compound & symmetry & theory & remark & result \\
\hline
amorphous Sb86Al10La4 oxide & - & ML-DFT (r2SCAN) & a learned potential made the glass & estimated band gap E$_{g}$ including band-tail states 2.45 eV \\
TiN(001) bonded to ZnWO$_{4}$(010) & - & ML-r2SCAN+rVV10 with HSE06 band edges & - & n-type Schottky barrier height 0.16 eV \\
Y$_{0.41}$Hf$_{0.33}$Al$_{0.26}$O$_{x}$ glass & - & ML-r2SCAN+rVV10 & a learned potential made the glass & formation energy per atom -3.67 eV atom⁻¹ \\
K2Ba5Mg3H18 & R-3m & ML-DFT (r2SCAN) & - & electronic contribution to the dielectric constant from r2SCAN 3.82 \\